Within ML-r2SCAN+rVV10 with HSE06 band edges, the W (110)/single-layer MoS$_2$ junction (remark: this method failed a lab check) is found to have a φ$_{Bn}$ of 0.79 eV.

the TiN (100)/single-layer HfSe$_2$ junction was studied in ML-r2SCAN+rVV10 with HSE06 band edges (remark: this method failed a lab check), where its φ$_{Bn}$ equals 0.14 eV.

the Zr (0001)/single-layer InSe junction was studied in ML-r2SCAN+rVV10 with HSE06 band edges (remark: this method failed a lab check), where its φ$_{Bn}$ equals 0.98 eV.

monolayer WSSe (Se side down) on Al(110) was studied in ML-r2SCAN+rVV10 with HSE06 band edges (remark: this method failed a lab check), where its φ$_{Bn}$ equals 0.69 eV.

Within ML-r2SCAN+rVV10 with HSE06 band edges, the Ni (111)/single-layer PdSe$_2$ junction (remark: this method failed a lab check) is found to have a φ$_{Bn}$ of 1.03 eV.

the PdBi$_2$/single-layer arsenene junction was studied in ML-r2SCAN+rVV10 with HSE06 band edges (remark: this method failed a lab check), where its φ$_{Bn}$ equals 0.50 eV.

the Sn (101)/single-layer GaS junction was studied in ML-r2SCAN+rVV10 with HSE06 band edges (remark: this method failed a lab check), where its φ$_{Bn}$ equals 0.62 eV.

the Bi (0001)/single-layer ZrSe$_2$ junction was studied in ML-r2SCAN+rVV10 with HSE06 band edges (remark: this method failed a lab check), where its φ$_{Bn}$ equals 0.20 eV.